ML-r2SCAN+rVV10 predicts that CaCsAsCl6 [P2_12_12_1] has a mean electron effective mass of 3 m_e.
an ML model of the study of a defect (r2SCAN, against HSE06's band edges) gives a substitutional C impurity at the O site in HfAlLaSrO6 [R3] (remark: further charges may be stable) a defect's formation energy in mid-gap, under the growth that favours it of 3.7 eV.
an ML model of a dielectric-dependent hybrid with spin–orbit coupling gives the BaTi0.5Sn0.5O3/SrHfO3 interface, (001) orientation, at the in-plane lattice constant of LaScO3 (remark: this method failed a lab check) a hole barrier from the first layer into the second of 0.3 eV.
ML-r2SCAN predicts that a neutral Ga vacancy in CsGa2VTe4 [Ama2] (Ga-rich) has a formation energy of 1.5 eV.